Estimated by a model fitted to DFT

{"compound": "tetragonal PdHg(110) deposited on tetragonal Ti2N(111)", "method": "surrogate r2SCAN+rVV10", "separation work [J m⁻²]": 3}
{"compound": "Y-terminated YB2(11−21) with a Na(110) overlayer", "method": "surrogate r2SCAN+rVV10", "remark": "this method has passed no lab check, and failed one on pairs that react", "ideal work of separation (W_sep) [J m⁻²]": 0.8}
{"compound": "WC-type MoP(10-11) deposited on tetragonal CuAl2(110)", "method": "surrogate r2SCAN+rVV10", "separation work [J m⁻²]": 3.3}
{"compound": "Im-3m Cr(100) on P63/mmc Pr(0001)", "method": "surrogate r2SCAN+rVV10", "separation work [J m⁻²]": 2.3}
{"compound": "fcc Th(111) deposited on cubic Mo3Ga(111)", "method": "surrogate r2SCAN+rVV10", "separation work [J m⁻²]": 3.8}
{"compound": "cubic LuRh2(111) deposited on cubic Cu3Au(100)", "method": "surrogate r2SCAN+rVV10", "separation work [J m⁻²]": 3.8}
{"compound": "rhombohedral Bi2GeTe4(0001) deposited on anti-Ruddlesden-Popper Ca4P2O(101)", "method": "surrogate r2SCAN+rVV10", "separation work [J m⁻²]": 0.6}
{"compound": "tetragonal TiSb2(101) deposited on tetragonal CoPt(101)", "method": "surrogate r2SCAN+rVV10", "separation work [J m⁻²]": 2.6}